Properties predicted by machine learning for possibly hypothetical materials (not calculations).

Q: What does ML-HSE06 give for an Al dopant on an Y site in orthorhombic perovskite YScO₃ (remark: further charges may be stable)?
A: The E_CBM - E(1-/0) is 1.0 eV.

Task: estimate the ML-r2SCAN+U result for KCu₂F₅ in Imma.
Answer: phonon contribution to the Helmholtz free energy (T = 100 K) 41 meV per atom